Neural-network predictions for known or invented materials

When the (110) face of orthorhombic Cd2 Hg1 S2 Se1 in Cmc21 is calculated with ML-r²SCAN, the ionization potential is 6.06 eV. We ran ML-r2SCAN+rVV10 on the (001) face of orthorhombic Al1 As3 Ba3 in Pnma and found that its ionization potential is 2.45 eV. When the (001) face of tetragonal Al5 Ba4 Ga1 O16 Se1 in I-4m2 is calculated with ML-r²SCAN, the ionization potential is 4.69 eV. When the (20-1) face of monoclinic Al5 Ga1 Se6 in C2/m is calculated with ML-r2SCAN+rVV10, the ionization potential is 5.41 eV.